Source of all values: a machine-learned model estimating the named method's output, not calculations or measurements. Some random noise has been added.

The relaxed interfacial work of separation that ML-predicted r2SCAN+rVV10 assigns to the Ir(001)/ZrO2(-111) (baddeleyite type) stack with 9.0e14 O atoms per square centimetre between the layers (remark: this method failed a lab check: a work of adhesion's change between two substrates) is about 1.34 J m⁻².
We report the ML-predicted r2SCAN+rVV10 relaxed work of adhesion for CuPd(110) on Hf-ended orthorhombic perovskite-type SrHfO3(101) with 6.0 atoms of F per square nanometre trapped beneath the film (remark: this method failed a lab check: a work of adhesion's change between two substrates) as about 1.29 J m⁻².
For a system consisting of Pt(111) in contact with fluorite-type PbF2(111) across an interface containing S at a dose of 5.0e14 cm^-2 (remark: not checked against measurements), the ML-predicted r2SCAN work of separation after relaxation is 0.1 J m⁻².
Estimated relaxed work of separation for the CuAu(101)/monoclinic tungsten trioxide-type WO3(001) stack with Mg at a coverage of 0.88 ML between the layers (remark: this method failed a lab check: a work of adhesion's change between two substrates) (ML-predicted r2SCAN+rVV10): about 2.6 J m⁻².
The ML-predicted r2SCAN+rVV10 value of the work of separation after relaxation for a film of AgMg(110) on fluorite-type CoSi2(111) with 0.88 ML of B at the interface (remark: this method has passed no lab check, and failed one on pairs that react) is about 2.22 J m⁻².
The film-substrate work of separation (including relaxation, with the impurity remaining on the surface where it is more stable) obtained with ML-predicted r2SCAN for Na(110)/ZrO2(111) (baddeleyite type) with 0.38 ML of H between film and substrate (remark: not checked against measurements) is 0.9 J m⁻².
Entry for the interface between In(101) and HfO2(101) (tetragonal zirconia type) containing 6.2 atoms/nm² of H (remark: this method failed a lab check: a work of adhesion's change between two substrates): ML-predicted r2SCAN+rVV10 separation energy per unit area (after relaxation, impurity kept on the side that minimizes the energy) = 0.4 J m⁻².
The ML-predicted r2SCAN+rVV10 number for the relaxed film-substrate work of separation of the interface between W(110) and TiSi-ended Mn5Si3-type Ti5Si3(10-11) containing an amount of B equivalent to 0.61 ML (remark: this method has passed no lab check, and failed one on pairs that react) is 5.0 J m⁻².
The relaxed separation energy per unit area for the Sb(0001)/fluorite-type CoSi2(110) interface after the addition of C impurities at 4.2e14 cm⁻² (remark: not checked against measurements), according to ML-predicted r2SCAN, is about 0.70 J m⁻².
For Pd(111) on rock salt-type TiN(110) with 1.4e15 atoms/cm² of O trapped beneath the film (remark: not checked against measurements), the relaxed work of separation at the ML-predicted r2SCAN level of theory is 0.6 J m⁻².
